compound, method, remark, result
AlAs(110) [F-43m]/BaTe2(101) [I4/mcm], ML-r2SCAN+rVV10 with HSE06 band edges, -, valence band offset E_v(AlAs) − E_v(BaTe2) -0.69 eV
"InSe(0001) [P-6m2]/LiO(10-10) [P63/mmc], coincidence cell 3", ML-r2SCAN+rVV10 with HSE06 band edges, -, valence band offset E_v(InSe) − E_v(LiO) -0.29 eV
"Al2O3(0001) [R-3c]/Si(100) [Fd-3m], coincidence cell 4", ML-r2SCAN+rVV10 with HSE06 band edges, -, valence band offset E_v(Al2O3) − E_v(Si) -4.07 eV
R-3m RbDyS2(0001) on P63mc CdS(10-10), ML-r2SCAN+rVV10 with HSE06 band edges, 4f levels left out, valence band offset E_v(RbDyS2) − E_v(CdS) 2.26 eV
AlP(100) [F-43m]/Sr3Ti2O7(001) [I4/mmm], ML-r2SCAN+rVV10 with HSE06 band edges, -, valence band offset E_v(AlP) − E_v(Sr3Ti2O7) 2.56 eV
AlInAs2(112) [P-4m2] [zincblende (110)]/MoO3(100) [Pnma], ML-r2SCAN+rVV10 with HSE06 band edges, -, valence band offset E_v(AlInAs2) − E_v(MoO3) 2.79 eV
"BaAgP(0001) [P63/mmc]/PbZrO3(100) [Pbam], coincidence cell 3", ML-r2SCAN+rVV10 with HSE06 band edges, -, valence band offset E_v(BaAgP) − E_v(PbZrO3) 2.46 eV
I-42d CuAlSe2(101) on Pnma Ca3AsN(100), ML-r2SCAN+rVV10 with HSE06 band edges, -, valence band offset E_v(CuAlSe2) − E_v(Ca3AsN) -1.51 eV
Ca3SiO(001) [Pnma]/PbZrO3(001) [Pbam], ML-r2SCAN+rVV10 with HSE06 band edges, -, valence band offset E_v(Ca3SiO) − E_v(PbZrO3) 3.73 eV
F-43m CdS(110) on R-3m NaTlO2(10-14), ML-r2SCAN+rVV10 with HSE06 band edges, -, valence band offset E_v(CdS) − E_v(NaTlO2) 0.80 eV
ZnS(110) [F-43m]/AlWO4(20-1) [C2/m], ML-r2SCAN+rVV10 with HSE06 band edges, -, valence band offset E_v(ZnS) − E_v(AlWO4) 0.89 eV
"Pnnm RuAs2(101) on R-3m RbTbO2(0001), fit 2", ML-r2SCAN+rVV10 with HSE06 band edges, 4f levels left out, valence band offset E_v(RuAs2) − E_v(RbTbO2) 0.13 eV
BaTiF6(10-10) [R-3m]/RbDyO2(10-14) [R-3m], ML-r2SCAN+rVV10 with HSE06 band edges, 4f levels left out, valence band offset E_v(BaTiF6) − E_v(RbDyO2) -4.77 eV
Fm-3m K2O(110) on P42/mnm SnO2(100), ML-r2SCAN+rVV10 with HSE06 band edges, -, valence band offset E_v(K2O) − E_v(SnO2) 2.61 eV
"R-3m AgScO2(0001) on Pnma Sb2Se3(101), fit 3", ML-r2SCAN+rVV10 with HSE06 band edges, -, valence band offset E_v(AgScO2) − E_v(Sb2Se3) 0.07 eV
Sr2Ge(100) [Pnma]/PbS(100) [Fm-3m], ML-r2SCAN+rVV10 with HSE06 band edges, -, valence band offset E_v(Sr2Ge) − E_v(PbS) 0.57 eV
SrH2(001) [Pnma]/InSe(0001) [P-6m2], ML-r2SCAN+rVV10 with HSE06 band edges, -, valence band offset E_v(SrH2) − E_v(InSe) 0.52 eV
CaSnO3(100) [Pnma]/YScO3(100) [Pnma], ML-r2SCAN+rVV10 with HSE06 band edges, -, valence band offset E_v(CaSnO3) − E_v(YScO3) -0.48 eV
R-3m TlBiS2(0001) on P3221 SiO2(10-10), ML-r2SCAN+rVV10 with HSE06 band edges, -, valence band offset E_v(TlBiS2) − E_v(SiO2) 3.93 eV
Mg2Ge(110) [Fm-3m]/ZrO2(001) [P42/nmc], ML-r2SCAN+rVV10 with HSE06 band edges, -, valence band offset E_v(Mg2Ge) − E_v(ZrO2) 4.80 eV
LaOBr(001) [P4/nmm]/InSb(110) [F-43m], ML-r2SCAN+rVV10 with HSE06 band edges, -, valence band offset E_v(LaOBr) − E_v(InSb) -3.17 eV
MgO(100) [Fm-3m]/B(11-20) [R-3m], ML-r2SCAN+rVV10 with HSE06 band edges, -, valence band offset E_v(MgO) − E_v(B) -4.43 eV
Sb2S3(100) [Pnma]/TiS3(001) [P21/m], ML-r2SCAN+rVV10 with HSE06 band edges, -, valence band offset E_v(Sb2S3) − E_v(TiS3) 0.08 eV
SnO(001) [P4/nmm]/LiB3O5(100) [Pna21], ML-r2SCAN+rVV10 with HSE06 band edges, -, valence band offset E_v(SnO) − E_v(LiB3O5) 5.18 eV